Machine-learning estimates, not calculations

## BP(110) grown on cubic Pr2O3(110)
estimated r2SCAN+rVV10 results
work of separation (WoS): 1.2 J m⁻²

## PaN(111) grown on α-W(110)
estimated r2SCAN+rVV10 results
work of separation (WoS): 4.4 J m⁻²

## NdPt2(111) grown on Pt(110)
estimated r2SCAN+rVV10 results
work of separation (WoS): 4.7 J m⁻²

## Cmcm BaPd(010) on P-62m Pt2Ge(10-10)
estimated r2SCAN+rVV10 results
work of separation (WoS): 2 J m⁻²

## Pm-3m CsCl(100) on I41/amd ThCl4(001)
estimated r2SCAN+rVV10 results
work of separation (WoS): 0.5 J m⁻²

## monoclinic HfO2(10-1) grown on TmOI(001)
estimated r2SCAN+rVV10 results
work of separation (WoS): 0.3 J m⁻²

## TaSi2(11−21) (C40 type)–V(110) interface
estimated r2SCAN+rVV10 results
remark: this method has passed no lab check, and failed one on pairs that react
interfacial cleavage energy: 4.7 J m⁻²

## Hf3Te2(001) grown on LiC(011)
estimated r2SCAN+rVV10 results
remark: this method failed a lab check: work of separation
work of separation (WoS): 0.3 J m⁻²

## LaGaO3(120) (orthorhombic perovskite type)–CuPd(110) interface
estimated r2SCAN+rVV10 results
remark: this method failed a lab check: a work of adhesion's change between two substrates
interfacial cleavage energy: 1.4 J m⁻²

## LiAlO2(100) (γ-LiAlO2 type)–CuPd(110) interface
estimated r2SCAN+rVV10 results
remark: this method failed a lab check: a work of adhesion's change between two substrates
interfacial cleavage energy: 0.8 J m⁻²

## TaC(110) (rock salt type)–Os(0001) interface
estimated r2SCAN+rVV10 results
remark: this method has passed no lab check, and failed one on pairs that react
interfacial cleavage energy: 5.2 J m⁻²

## GdSb(100) grown on SrS(100)
estimated r2SCAN+rVV10 results
remark: this method failed a lab check: work of separation
work of separation (WoS): 1.3 J m⁻²

## Pm-3m UO3(100) on I-4 ZnGa2Te4(100)
estimated r2SCAN+rVV10 results
work of separation (WoS): 0.4 J m⁻²

## TaN-terminated Ta2N(−12−11) (ε-Fe2N type)–Pd(001) interface
estimated r2SCAN+rVV10 results
remark: this method has passed no lab check, and failed one on pairs that react
interfacial cleavage energy: 4.6 J m⁻²

## Cr3C(011) grown on ZrB12(100)
estimated r2SCAN+rVV10 results
work of separation (WoS): 4.8 J m⁻²

## NdMg2(111) grown on Ir4Si5(001)
estimated r2SCAN+rVV10 results
work of separation (WoS): 3.3 J m⁻²

## InNbO4(11-1) grown on InOF(011)
estimated r2SCAN+rVV10 results
work of separation (WoS): 1.7 J m⁻²

## R-3m Ti8C5(0001) on Fm-3m ZrO2(111)
estimated r2SCAN+rVV10 results
remark: this method failed a lab check: work of separation
work of separation (WoS): 3.8 J m⁻²

## Cs2PbCl6(100) grown on NaI(100)
estimated r2SCAN+rVV10 results
work of separation (WoS): 0.1 J m⁻²

## CrO2(101) grown on SrMg2As2(0001)
estimated r2SCAN+rVV10 results
remark: this method failed a lab check: work of separation
work of separation (WoS): 1.5 J m⁻²

## Pm-3m PdCu3(100) on I4/mmm VNi3(001)
estimated r2SCAN+rVV10 results
work of separation (WoS): 5 J m⁻²

## V6Si5(011) grown on PtSi(101)
estimated r2SCAN+rVV10 results
work of separation (WoS): 3.3 J m⁻²

## AlF3(10-14) grown on Ag2BaSnS4(001)
estimated r2SCAN+rVV10 results
work of separation (WoS): 0.8 J m⁻²

## HfO2(111) (baddeleyite structure)–Pb(001) interface
estimated r2SCAN+rVV10 results
remark: this method failed a lab check: a work of adhesion's change between two substrates
interfacial cleavage energy: 0.5 J m⁻²